crystal  space group  theory  remark  result
InSb/Si0.7Zr0.3O2 interface  -  ML-r2SCAN with hybrid band edges  a learned potential made the glass; this method failed a lab check  conduction-edge offset (Si0.7Zr0.3O2 relative to InSb) 4.18 eV
LiGaTe2  I-42d, No. 122  ML-r2SCAN+rVV10  without LO-TO splitting  maximum zone-center phonon frequency (no LO-TO splitting) 321 cm⁻¹